Estimates, from a fitted model

Columns: ML-estimated C44 [GPa]; ML-estimated room-temperature thermal conductivity [W m⁻¹ K⁻¹]; ML-estimated characteristic Debye temperature [K]
Fe₀.₈₉P₁.₉₉Si₀.₀₁: 121, 19.8, 746
scandium iodide (ScI₃): 7.1, 1.24, 134
Ba₀.₉Ca₀.₁IF: 18.5, 1.17, 188
R-3 Mg2SiS4: 30.7, 2.45, 417
intermetallic NbBaNi: 9.5, 4.49, 165
Fe0.3Co0.7Pt3: 107, 26.3, 276
cesium potassium gold iodide (Cs₂KAuI₆): 5.4, 0.389, 97.0
AuAlPd2: 79, 53, 297
cesium selenide (Cs₂Se): 4.90, 0.78, 114
Lu2Se3: 29.6, 3.08, 216
intermetallic Pt₀.₄₂W₀.₅₈: 124, 16.8, 339
MnOs3N7: 96, 23.4, 419
cadmium silicide (Cd₂Si) (Fm3̄m): 32.8, 10.5, 271
Zr0.99Co0.01Se2: 12.9, 5.9, 217
KLuO2: 44.5, 5.8, 391
GdCo₂CS₂: 54, 3.78, 372